Estimates from a network trained on simulations for possibly hypothetical materials (not simulated directly):

Calculations on TlSbO3 (10-12) [P-31c, No. 163] (from the bulk band edges) with ML-r²SCAN yield an ionization potential (IP) of 6.13 eV.
Calculations on glassy Zn0.37Ge0.34Al0.29O1.485 with ML-r²SCAN+rVV10 (remark: a learned potential made the glass) yield a formation energy of -2.13 eV per atom.
Calculations on a vacancy on the O sublattice (VO) in SrScAsO [Pmc2_1, No. 26] (in the growth that favours it most) with ML-r²SCAN with HSE06 band edges (remark: further charges may be stable) yield an energy of defect formation with the Fermi level at the gap centre of 0.67 eV.
With ML-r²SCAN+rVV10, we obtain for the Cu3Au(111)/1L MoTe2 contact an unrelaxed W_sep of 0.89 J m-2.
Calculations on ScTi4Si2N8 (0001) [R-3m, No. 166] with ML-r²SCAN yield a work function of 5.48 eV.
With ML-r²SCAN, we obtain for Os3Al on amorphous SiO2 (remark: a learned potential made the glass) a rigid work of separation of 1.02 J m-2.
With ML-r²SCAN, we obtain for Ca3Cu2Mg2As4 [P2, No. 3] a formation energy of -0.96 eV per atom.
With ML-HSE, we obtain for P vacancy in Cd2Ti2As3P [C2] (remark: further charges may be stable) a (0/-1) thermodynamic transition level above the valence band edge of 0.89 eV.
Calculations on AgLa5Te8 [F-43m, No. 216] (at 300 K) with ML-r²SCAN+rVV10 yield a lattice thermal conductivity κl in the absence of isotopic disorder of 0.93 W/m-K.
With ML-r²SCAN+rVV10, we obtain for Cs2TiTeS2 [Cmcm, No. 63] an effective mass of electrons of 1.11 m_e.
With ML-r²SCAN, we obtain for Ti3CoAu2 (01-14) [P-3m1, No. 164] a work function of 4.15 eV.
With ML-r²SCAN with HSE06's shift, we obtain for glassy Hf0.51Al0.39Ti0.1O1.805 (remark: a learned potential made the glass; this method failed a lab check) a predicted Tauc-plot optical bandgap of 4.33 eV.
Calculations on La2RhCuAs2O2 (0001) [R-3m, No. 166] with ML-r²SCAN yield a work function of 3.63 eV.
Calculations on the TaSe2/1L ZrSe3 contact with ML-r²SCAN+rVV10 yield an unrelaxed W_sep of 0.30 J m-2.
With ML-r²SCAN, we obtain for LiMg4CoF12 [P21212] an effective hole mass of 36 m_e.
With ML-r²SCAN+rVV10, we obtain for the bcc W(100)/monoclinic Lu2SiO5(11-1) interface (remark: this method failed a lab check) an interface separation energy of 1.89 J m-2.
Calculations on glassy Sb22Se59Te19 with ML-r²SCAN+D3 (remark: a learned potential made the glass) yield a formation energy of -0.04 eV per atom.
With ML-r²SCAN, we obtain for TlRu5Se8 (20-1) [C2/m, No. 12] a H adsorption energy (r2SCAN) of 0.00 eV.
With ML-r²SCAN, we obtain for LaCrGe3 [I4mm] an orientation-averaged linear expansion coefficient α(300 K) of 14.8 10⁻⁶/K.
With ML-r²SCAN, we obtain for KMo5Se2S8 (100) [P-1, No. 2] a work function of 4.20 eV.
Calculations on YGd2O4I [P2_1, No. 4] with ML-HSE yield an ion-clamped dielectric constant of 4.04.
With ML-r²SCAN+rVV10, we obtain for amorphous Ga20Ge30Se50 (remark: a learned potential made the glass) a mass density of 4.84 g/cc.
Calculations on InGaP2(001) contacted by RuAl with ML-r²SCAN with HSE06 band edges (remark: this method failed a lab check) yield an n-SBH of 0.86 eV.
With ML-r²SCAN, we obtain for Y4SbS2 [Cmcm, No. 63] a bulk elastic modulus of 80 GPa.